Estimated by a model fitted to DFT

an orthorhombic LaRhO3(110)/cubic GaAs(110) junction was studied in ML-r²SCAN+rVV10, where its interface separation energy equals 1.13 J/m^2.

a tetragonal GeO2(110)/tetragonal CdGeAs2(101) junction was studied in ML-r²SCAN+rVV10, where its interface separation energy equals 0.68 J/m^2.

a cubic ScS(100)/hexagonal Nb4AlC3(0001) junction was studied in ML-r²SCAN+rVV10, where its interface separation energy equals 2.28 J/m^2.

Pbcm CaNb2O4(100) on Fd-3m CoCr2O4(100) was studied in ML-r²SCAN+rVV10, where its interface separation energy equals 1.98 J/m^2.

Within ML-r²SCAN+rVV10, a tetragonal LaCuOS(001)/cubic FeS2(100) junction is found to have an interface separation energy of 1.37 J/m^2.

Within ML-r²SCAN+rVV10, Immm V3B4(001) on P-62m CaAgAs(10-10) (remark: this method failed a lab check: work of separation) is found to have an interface separation energy of 2.81 J/m^2.

Within ML-r²SCAN+rVV10, an orthorhombic NiFe2O4(100) [spinel (110)]/tetragonal InGaP2(100) [zincblende (110)] junction is found to have an interface separation energy of 1.54 J/m^2.

Pnma HfSi(001) on P63/mmc Cr2AlC(0001) was studied in ML-r²SCAN+rVV10, where its interface separation energy equals 3.93 J/m^2.

Within ML-r²SCAN+rVV10, P-6m2 WC(11-20) on R-3c Ti2O3(0001) is found to have an interface separation energy of 3.03 J/m^2.

P4/mmm NbRu(111) on Fd-3m TiW(100) [bcc (100)] was studied in ML-r²SCAN+rVV10, where its interface separation energy equals 5.45 J/m^2.

Im-3m Ra(100) on R-3c NdAlO3(10-14) was studied in ML-r²SCAN+rVV10 (remark: this method failed a lab check: work of separation), where its interface separation energy equals 0.93 J/m^2.

Within ML-r²SCAN+rVV10, a D03 LaMg3(100)/tetragonal Ta2B(001) junction is found to have an interface separation energy of 2.52 J/m^2.

Within ML-r²SCAN+rVV10, a trigonal ZrTe2(0001)/tetragonal CoSn2(100) junction is found to have an interface separation energy of 0.5 J/m^2.

P63/mmc Nb2GaC(0001) on Pa-3 FeS2(100) was studied in ML-r²SCAN+rVV10 (remark: this method failed a lab check: work of separation), where its interface separation energy equals 3.08 J/m^2.

Fd-3m LaPt2(111) on I4/mmm Ba4Sb2O(101) was studied in ML-r²SCAN+rVV10 (remark: this method failed a lab check: work of separation), where its interface separation energy equals 1.47 J/m^2.

a fcc Cu(100)/tetragonal Zr3Ge(100) junction was studied in ML-r²SCAN+rVV10, where its interface separation energy equals 3.4 J/m^2.

Within ML-r²SCAN+rVV10, Pb(111) on SnO2(110) (rutile structure) (remark: this method failed a lab check: a work of adhesion's change between two substrates) is found to have a work of interfacial separation per unit area of 0.97 J/m^2.

a CuAu-type NbIr(101)/wurtzite-derived Mg2PN3(100) junction was studied in ML-r²SCAN+rVV10 (remark: this method failed a lab check: work of separation), where its interface separation energy equals 1.74 J/m^2.

a tetragonal Ba2HfS4(001)/B1 CdO(100) junction was studied in ML-r²SCAN+rVV10, where its interface separation energy equals 0.6 J/m^2.

a cubic TmAu(100)/inverse perovskite K3AuO(110) junction was studied in ML-r²SCAN+rVV10 (remark: this method failed a lab check: work of separation), where its interface separation energy equals 1.05 J/m^2.

a triclinic Nb2Se9(010)/orthorhombic TlF(100) junction was studied in ML-r²SCAN+rVV10, where its interface separation energy equals 0.21 J/m^2.

a face-centered cubic Pb(111)/trigonal Ti3O(0001) junction was studied in ML-r²SCAN+rVV10, where its interface separation energy equals 2.48 J/m^2.

Within ML-r²SCAN+rVV10, P6/mmm LaGa2(0001) on P63/mmc Mg(0001) is found to have an interface separation energy of 1.77 J/m^2.

an antifluorite K2Te(111)/rhombohedral La4Ti3O12(0001) junction was studied in ML-r²SCAN+rVV10, where its interface separation energy equals 0.97 J/m^2.